amorphous Ge75Pb15La5Hf5 oxide by ML-r2SCAN+rVV10 (remark: a learned potential made the glass) → Young's modulus 51.5 GPa
amorphous Al89Si6Zr5 oxide by ML-r2SCAN+rVV10 (remark: a learned potential made the glass) → Young's modulus 155 GPa
Ho2MgZrO6 (space group P21/c) by ML-HSE06 hybrid DFT (remark: without LO-TO splitting) → ω_max(Γ) 689 cm-1
Ti12HfNiO28 (space group C2/m) by ML-HSE06 hybrid DFT → predicted E_g 2.17 eV
Sn2V2Na2I2O17 (space group P-1) by ML-HSE06 hybrid DFT → predicted E_g 3.76 eV
amorphous Ge25S75 (at.%) by an ML model of a learned potential → dens. 2.27 g/cm3
Ti4Pd3Fe (space group I4/mmm), (114) facet by ML-r2SCAN meta-GGA → work function φ 4.25 eV
amorphous As25Sb32Te43 (at.%) by an ML model of a learned potential → dens. 5.84 g/cm3